At the ML-r²SCAN+rVV10 level, Ge13Se76Te5Zr6 glass (remark: a learned potential made the glass) shows a mass per unit volume of 4.39 g/cm3.

At the ML-DFT (r2SCAN) level, orthorhombic La2Zn4Cu4Sn6Pt (Amm2, No. 38) shows a formation energy of -0.36 eV/atom.